Machine-learning estimates, not calculations

surrogate HSE predicts that a Sn dopant on an Al site complexed with an O self-interstitial (Sn$_{\mathrm{Al}}$–O$_{\mathrm{i}}$) in α-Al$_2$O$_3$ (remark: shallow levels aren't counted) has a transition level above valence band (-1/-3) of 6.43 eV.
estimated HSE predicts that S on O's site next to a vacancy of In in bixbyite In2O3 [Ia-3] (remark: shallow levels aren't counted) has a transition level below conduction band (+3/+2) of 0.92 eV.
ML-HSE gives a Hf dopant on a Ga site complexed with a K dopant on a Ga site (Hf$_{\mathrm{Ga}}$–K$_{\mathrm{Ga}}$) in beta-Ga$_2$O$_3$ a binding energy (positive if they attract) (Hf_Ga(+1) + K_Ga(+1) → Hf_Ga–K_Ga(+2)) of -0.02 eV.
ML-HSE gives a Ga dopant on a P site complexed with a Ge dopant on an In site (Ga$_{\mathrm{P}}$–Ge$_{\mathrm{In}}$) in zinc blende InP (remark: shallow levels aren't counted) a transition level above valence band (0/-1) of 0.83 eV.
ML-estimated HSE predicts that F on Te's site next to interstitial H in ZnTe [F-43m] has a binding energy (positive if they attract) (F_Te(+1) + H_i(-1) → F_Te–H_i(0)) of 1.47 eV.
estimated HSE gives interstitial Cr complexed with a Hf self-interstitial (Cr$_{\mathrm{i}}$–Hf$_{\mathrm{i}}$) in m-HfO$_2$ a binding energy (positive if they attract) (between neutral defects) of 1.48 eV.
surrogate r²SCAN gives Pd hopping between interstitial positions in garnet Y$_3$Al$_5$O$_{12}$ (q=+1) a migration barrier of 0.5 eV.
ML-estimated HSE gives an As dopant on a Ge site complexed with a Se dopant on an O site (As$_{\mathrm{Ge}}$–Se$_{\mathrm{O}}$) in rutile GeO$_2$ [P4$_2$/mnm] (remark: shallow levels aren't counted) a transition level above valence band (+2/+1) of 0.48 eV.